Surrogate-model predictions

Formula & Theory & Remark & Result \\
\hline
fcc Rh (111)/tetragonal CdSiAs2 (110) interface & ML-r2SCAN+rVV10 & this method failed a lab check: work of separation & work per unit area to separate the interface into two free surfaces 2.83 J/m2 \\
cubic HfW2 (100)/orthorhombic Y3TaO7 (010) interface & ML-r2SCAN+rVV10 & this method failed a lab check: work of separation & work per unit area to separate the interface into two free surfaces 2 J/m2 \\
N-terminated Ta2N (0001)/W (110) interface & ML-r2SCAN+rVV10 & this method has passed no lab check, and failed one on pairs that react & reversible work per unit area to separate the interface into two free surfaces 4.23 J/m2 \\
cubic LaMg (100)/α-W (100) interface & ML-r2SCAN+rVV10 & - & work per unit area to separate the interface into two free surfaces 3.03 J/m2 \\
tetragonal W2B (211)/β-Mo2N (100) interface & ML-r2SCAN+rVV10 & - & work per unit area to separate the interface into two free surfaces 4.33 J/m2 \\
fcc Cu (111)/orthorhombic Y4C5 (110) interface & ML-r2SCAN+rVV10 & - & work per unit area to separate the interface into two free surfaces 2.29 J/m2 \\
SiO2 (001) [I-42d]/tetragonal RbAlF4 (001) interface & ML-r2SCAN+rVV10 & - & work per unit area to separate the interface into two free surfaces 1.04 J/m2 \\
orthorhombic ZrSi (001)/cubic ScAl3 (111) interface & ML-r2SCAN+rVV10 & - & work per unit area to separate the interface into two free surfaces 2.55 J/m2 \\